Machine-learning estimates, not calculations

formula & symmetry & system & method & remark & result \\
\hline
alpha-GaN & - & F atom at an interstitial site beside a Hf atom occupying a Ga site & ML-HSE06 & - & binding energy of the 0 complex 1.03 eV \\
HfO2 & P21/c & interstitial Au with charge +2, monoclinic & ML-predicted HSE06 & - & migration barrier 3.28 eV \\
SiC & P63mc & Cd migration by the interstitial mechanism, 4H, charge +2 & ML-predicted r2SCAN & - & long-range migration barrier 1.35 eV \\
α-Al2O3 & - & Be_Al-Hf_Al complex & ML-HSE06 & - & binding energy, neutral complex from neutral partners 6.43 eV \\
Hf0.5Zr0.5O2 in hafnia's polar orthorhombic form, with Hf and Zr in alternate (001) planes & - & Re_Zr-Y_Hf complex & surrogate HSE06 & shallow levels aren't counted & ε(+2/+1) referenced to the valence band edge 2.58 eV \\
monoclinic ZrO2 & P21/c & nearest-neighbour pair of the Li-on-Zr substitution and the F_O substitutional defect & surrogate HSE06 & shallow levels aren't counted & CBM-referenced depth of ε(+1/0) 4.37 eV \\
silicon & - & interstitial K next to interstitial Si & ML-HSE06 & shallow levels aren't counted & transition level above valence band (+1/0) 0.65 eV \\